All results below come from a machine-learned surrogate that estimates what the named method would give; none is a calculation or measurement. Some random noise has been added.

What does surrogate r2SCAN give for the dopant segregation energy of Bi substituting for Si at the interface of amorphous Ba0.8La0.2O1.1 on Si(001) (remark: an idealized interface; a learned potential made the glass)? -0.4 eV.
In surrogate r2SCAN, the energy of segregation (dopant at the optimal interface site minus dopant in the semiconductor) associated with Zr at an interstitial site placed at the ZrGe-on-SiGe(110) interface (remark: an idealized interface) is -1.8 eV.
System: one In atom in place of a host Si atom placed at the Yb-on-Si(001) interface (remark: an idealized interface); functional: surrogate r2SCAN; segregation energy per atom (most stable interface position minus a position inside the semiconductor): -1.9 eV.
What does surrogate r2SCAN give for the energy of segregation (dopant at the optimal interface site minus dopant in the semiconductor) of an interface between NiSi2 and SiGe(110) containing substitutional B on the Si site (remark: an idealized interface)? -0.8 eV.
With exchange and correlation described by surrogate r2SCAN, the interface segregation energy for a single Ag interstitial at the interface between amorphous SiO2 and SiGe3(001) (remark: an idealized interface; a learned potential made the glass) is -0.91 eV.
The interfacial segregation energy (energy at the preferred interface site, taking the semiconductor interior as zero) obtained with surrogate r2SCAN for the C_Si substitutional defect sitting between the W5Si3 (W5Si3 type) film and the Si(111) surface (remark: an idealized interface) is -0.9 eV.
